Estimated by a model fitted to DFT

Q: What does ML-estimated HSE06 give for a pair made of Cl incorporated on the C sublattice and vanadium incorporated on the C sublattice in 4H-SiC?
A: The pairing energy for Fermi level at the valence band maximum (energy cost of separating the pair) is -1.06 eV.

Q: What does ML-estimated HSE06 give for a pair made of Li incorporated on the Hf sublattice and Te incorporated on the O sublattice in m-HfO₂?
A: The pairing energy for neutral pair from neutral constituents (energy cost of separating the pair) is 5.21 eV.